Estimates from a network trained on simulations for known or invented materials.

amorphous Ta51Ti25Mo24 oxide
functional: ML-r2SCAN+rVV10
remark: a learned potential made the glass
mass density (ρ): 6.10 g/cc

amorphous ErScO3 on GaN
functional: ML-r2SCAN with hybrid band edges
remark: a learned potential made the glass; this method failed a lab check; 4f levels left out
conduction band offset (CBO, ErScO₃ relative to GaN): 1.55 eV

SrLaCuO₄ [I4mm], (102)-oriented surface
functional: ML-DFT (r2SCAN)
surface energy per unit area: 1.13 J m-2

Ra₂Ca₅La₂Si₂O₁₄ [Pm]
functional: ML-DFT (r2SCAN)
average electron effective mass: 1.07 m₀

HfTiZn5CoPt3 [Amm2]
functional: ML-DFT (r2SCAN)
heat of formation: -0.56 eV atom⁻¹

Sr6Rh2Sn [Immm]
functional: ML-DFT (r2SCAN)
incompressibility: 28.9 GPa

a-La₀.₄₉Si₀.₃₈Ti₀.₁₃O₁.₀₆₈N₀.₄₅₈
functional: ML-DFT (r2SCAN)
remark: a learned potential made the glass
ΔE_f: -2.76 eV atom⁻¹

Ca₂N–1L SnS interface
functional: ML-r2SCAN+rVV10
work per unit area to rigidly separate the interface: 2.32 J m-2